Estimates for ideal, clean interfaces

MoC(10-10) (P-6m2) on PbS(100) (Fm-3m); ML-r2SCAN+rVV10 (remark: this method failed a lab check: work of separation); work of separation 1.24 J/m²
Im-3m W(110) on I4/mcm Nb5Si3(101); ML-r2SCAN+rVV10; work of separation 4.63 J/m²